Output of a DFT surrogate:

We ran ML-r2SCAN with HSE06 band edges on sulfur incorporated on the silicon sublattice (S_Si) in Al2Ba3O12Si3 [Ia-3d] (remark: further charges may be stable) and found that its trap level Et − Ev (1+/0) is 2.66 eV.
We ran ML-r2SCAN+rVV10 with HSE06 band edges on molybdenum incorporated on the vanadium sublattice (Mo_V) in O9Se2V2 [P2_1/c] (remark: further charges may be stable) and found that its trap level Et − Ev (1+/0) is 2.39 eV.
We ran ML-HSE06 hybrid DFT on O vacancy in Np2PuO6 [C2/m] (remark: further charges may be stable) and found that its trap level Et − Ev (1+/0) is 1.77 eV.
When interstitial nitrogen (N_i) in N5V3 [Cmcm] is calculated with ML-r2SCAN with HSE06 band edges (remark: further charges may be stable), the trap level Et − Ev (1+/0) is 1.23 eV.
When sulfur on the boron site (S_B) in BBe2CuS4 [Pmc2_1] is calculated with ML-r2SCAN with HSE06 band edges (remark: further charges may be stable), the trap level Et − Ev (1+/0) is 0.76 eV.
When scandium incorporated on the magnesium sublattice (Sc_Mg) in ordered MgTe0.5Se0.5 [Cm] is calculated with ML-r2SCAN+rVV10 with HSE06 band edges (remark: further charges may be stable), the trap level Et − Ev (1+/0) is 2.26 eV.
We ran ML-HSE06 hybrid DFT on an oxygen monovacancy (V_O) in O9Se3Tl2 [P2_1/c] (remark: further charges may be stable) and found that its trap level Et − Ev (1+/0) is 2.00 eV.
When K on Ba's site in Ba2CaWO6 [I4/m] is calculated with ML-DD-RSH-CAM (remark: further charges may be stable), the trap level Et − Ev (1+/0) is 1.59 eV.
When Cl on O's site in HgCd2O3 [R-3m] is calculated with ML-r2SCAN with HSE06 band edges (remark: further charges may be stable), the trap level Et − Ev (1+/0) is 1.31 eV.
We ran ML-DD-RSH-CAM on an oxygen monovacancy (V_O) in GaHO4Te [P-1] (remark: further charges may be stable) and found that its trap level Et − Ev (1+/0) is 3.44 eV.
When hydrogen incorporated on the oxygen sublattice (H_O) in barium zincate (BaZnO2) [P3_121] is calculated with ML-r2SCAN with HSE06 band edges (remark: further charges may be stable), the trap level Et − Ev (1+/0) is 3.30 eV.
We ran ML-r2SCAN with HSE06 band edges on Co on Ca's site in SrCaO2 [I41/amd] (remark: further charges may be stable) and found that its trap level Et − Ev (1+/0) is 1.80 eV.